{"compound": "monoclinic Co2Al9(101) contact to cubic Dy2O3(110)", "method": "ML-r2SCAN+rVV10 with HSE06 band edges", "remark": "this method failed a lab check; 4f levels left out", "electron barrier [eV]": 1.20}
{"compound": "monolayer HfS2 on Tl(0001)", "method": "ML-r2SCAN+rVV10", "unrelaxed work of separation [J/m²]": 0.56}
{"compound": "Ba16Zn2Sb2P6O39", "space_group": "Pc, #7", "system": "phosphorus–barium anti-site defect pair, charge: 0", "method": "ML-r2SCAN", "energy to exchange two nearby atoms [eV]": 5.17}
{"compound": "Gd2SnO5", "space_group": "Cmcm, #63", "system": "evaluated at temperature T = 300 K", "method": "ML-r2SCAN", "isotopically pure lattice thermal conductivity [W/(m K)]": 8.5}
{"compound": "Mn15Nb3Cr7Se8S42", "space_group": "R3, #146", "method": "ML-r2SCAN+rVV10", "plasma frequency [eV]": 0.72}
{"compound": "Rh2AlGe2", "space_group": "P-3m1, #164", "method": "ML-r2SCAN", "plasma frequency [eV]": 4.85}
{"compound": "Ba4Sr4GeAs7", "space_group": "R3m, #160", "method": "ML-HSE06", "estimated band gap [eV]": 0.00}
{"compound": "Mg2NbMo5S8", "space_group": "P1", "method": "ML-r2SCAN+rVV10", "bulk modulus [GPa]": 97}
{"compound": "GdSc2AlO6", "space_group": "Ia-3, #206", "method": "ML-r2SCAN+rVV10", "hole mass [m_e]": 2.56}
{"compound": "Y6Sc3Bi2As3Rh22", "space_group": "Cmcm, #63", "method": "ML-r2SCAN", "bulk modulus [GPa]": 161}
{"compound": "YZnCuAu", "space_group": "C2/m", "method": "ML-r2SCAN", "formation energy [eV per atom]": -0.50}
{"compound": "Fm-3m NiSi2(110) on R-3m CuInO2(01-12)", "method": "ML-r2SCAN+rVV10 with HSE06 band edges", "remark": "this method failed a lab check", "electron barrier [eV]": 0.31}